Estimated by a model fitted to DFT

Formula  Theory  Work of separation [J/m^2]
SrCN₂ (01-12) [R-3m]/BN (110) [F-43m] junction  ML-r2SCAN+rVV10  0.7
Fe (100) [Im-3m]/Sn (110) [I4₁/amd] junction  ML-r2SCAN+rVV10  2.7